Surrogate-model predictions

Calculations on rhombohedral Bi2Te3 (0001)/rhombohedral NaErS2 (0001) with ML-estimated r2SCAN+rVV10 yield a work of separation of 0.26 J/m².
With ML-estimated r2SCAN+rVV10, we obtain for cubic Po (100)/orthorhombic SrSn (010) a work of separation of 1.01 J/m².